# A fitted model's guesses for known or invented materials

[ML-r²SCAN] Dy2OSe2 in P21/c: 13 component of the elastic stiffness tensor in Voigt notation = 56 GPa
[ML-r²SCAN] In8Mg3 in C2/m: rms electron group velocity at EF = 12 ×10⁵ m/s
[ML-r²SCAN] FeMnBeGe2 in I4/mmm: modulus of the electron spin polarization P(EF) = 0 %
[ML-HSE] Cs3OCl in P63/mmc: D_calc = 4.1 g/cm³
[ML-r²SCAN] Ni2Fe6N in P4/mmm: largest principal plasma frequency = 3.6 eV
[ML-r²SCAN+U and HSE06] Mn2CrO4 in C2/c: ionic part of the relative permittivity = 6
[ML-r²SCAN+rVV10] P6222 NbGe2(10-10) on P63/mmc Zn(0001): work function difference (NbGe2 minus Zn) = -0.4 eV
[ML-r²SCAN shifted to the HSE06 gap] Ba3Se2O6Ag2 in C2: ideal PCE at 0.5 μm absorber thickness (direct transitions only) = 2 %
[ML-r²SCAN] Sr4Ga12Al in R-3: 44 component of the elastic stiffness tensor in Voigt notation = 31 GPa
[ML-r²SCAN] MgPd4Te in P-3c1: DOS at the Fermi level = 0.42 per eV per atom
[ML-r²SCAN] Ba2CaTaCr2Ge9 in Cm (remark: probably metallic, and in good metals electrons carry most of the heat): κL,min = 0.67 W m-1 K-1
[ML-r²SCAN+rVV10 and r²SCAN] IrInScRbS5 in R-3m: h⁺ polaron binding energy = 54 meV